Machine-learning estimates, not calculations

HfZrO4 (Pc), Mn on Zr's site next to interstitial H, an ordered alloy | estimated HSE06 | pairing energy (neutral pair from neutral constituents, isolated defects minus complex) 3.84 eV
β-Ga2O3, (O_i + Lu_Ga) complex | ML-estimated HSE06 | pairing energy (Lu_Ga^× + O_i^× ⇌ (Lu_Ga–O_i)^×, isolated defects minus complex) 0.42 eV
anatase TiO2 (I4_1/amd), (V_Ti + Cl_O) complex | ML-HSE06 | pairing energy (Cl_O^• + V_Ti′′′′ ⇌ (Cl_O–V_Ti)′′′, isolated defects minus complex) 1.45 eV
HfO2 (Pca21), N on O's site next to interstitial Hf | ML-estimated HSE06 | pairing energy (Fermi level at the conduction band minimum, isolated defects minus complex) -0.07 eV
α-quartz GeO2 (P3_121), (Ti_Ge + Sc_Ge) complex | ML-HSE06 | pairing energy (Sc_Ge^• + Ti_Ge^× ⇌ (Sc_Ge–Ti_Ge)^•, isolated defects minus complex) 0.56 eV
zinc oxide (ZnO), (Zn_i + O_Zn) complex | estimated HSE06 | pairing energy (O_Zn′ + Zn_i^•• ⇌ (O_Zn–Zn_i)^•, isolated defects minus complex) 3.4 eV
bixbyite In2O3 (Ia-3), Ga on O's site next to interstitial F | ML-predicted HSE06 | pairing energy (Fermi level at the conduction band minimum, isolated defects minus complex) 0.38 eV
aluminum nitride (AlN), (Co_i + Zn_Al) complex | surrogate HSE06 | pairing energy (Zn_Al′ + Co_i^• ⇌ (Zn_Al–Co_i)^×, isolated defects minus complex) 0.89 eV
zinc-blende SiGe, (Ba_Ge + As_Ge) complex, alloy with ordered site occupancy | estimated HSE06 | pairing energy (As_Ge^• + Ba_Ge′ ⇌ (As_Ge–Ba_Ge)^×, isolated defects minus complex) 0.67 eV
4H-SiC (P63mc), Al on Si's site next to interstitial Mn | ML-estimated HSE06 | pairing energy (Al_Si′ + Mn_i^••• ⇌ (Al_Si–Mn_i)^••, isolated defects minus complex) 1.95 eV
diamond cubic Si (Fd-3m), interstitial Na next to interstitial Na | surrogate HSE06 | pairing energy (neutral pair from neutral constituents, isolated defects minus complex) -0.03 eV
Ge, (Ti_Ge + In_Ge) complex | ML-estimated HSE06 | pairing energy (neutral pair from neutral constituents, isolated defects minus complex) 0.02 eV
alpha-Al2O3, (P_Al + Cu_Al) complex | ML-estimated HSE06 | pairing energy (Fermi level in the middle of the gap, isolated defects minus complex) 2.31 eV
cubic boron nitride, C in an interstitial position complexed with Cu substituting for B | ML-HSE06 | pairing energy (Cu_B^× + C_i^• ⇌ (Cu_B–C_i)^•, isolated defects minus complex) 2.63 eV
zircon-type HfSiO4, (Fe_i + C_Si) complex | ML-estimated HSE06 | pairing energy (C_Si^× + Fe_i^••• ⇌ (C_Si–Fe_i)^•••, isolated defects minus complex) 1.87 eV
gallium nitride (GaN), (Ga_i + Hf_Ga) complex | ML-estimated HSE06 | pairing energy (Hf_Ga^• + Ga_i^• + 2 e⁻ ⇌ (Hf_Ga–Ga_i)^×, isolated defects minus complex) 0.65 eV
monoclinic ZrO2, (Fe_i + V_Zr) complex | ML-HSE06 | pairing energy (V_Zr′′ + Fe_i^•• ⇌ (V_Zr–Fe_i)^×, isolated defects minus complex) 4.19 eV
hexagonal La2O3 (P-3m1), (Na_i + Be_La) complex | ML-HSE06 | pairing energy (Be_La^• + Na_i^• ⇌ (Be_La–Na_i)^••, isolated defects minus complex) 0.63 eV
α-quartz SiO2 (P3221), Sn on Si's site next to Sn on Si's site | surrogate HSE06 | pairing energy (Sn_Si′ + Sn_Si′ ⇌ (Sn_Si–Sn_Si)′′, isolated defects minus complex) -0.32 eV
MgO (Fm-3m), P on O's site next to interstitial Be | ML-estimated HSE06 | pairing energy (P_O^× + Be_i^•• ⇌ (P_O–Be_i)^••, isolated defects minus complex) 0.59 eV
indium gallium zinc oxide (InGaZnO4) (P2/m), (Re_Ga + Mg_Zn) complex, alloy with ordered site occupancy | surrogate HSE06 | pairing energy (Fermi level in the middle of the gap, isolated defects minus complex) -0.04 eV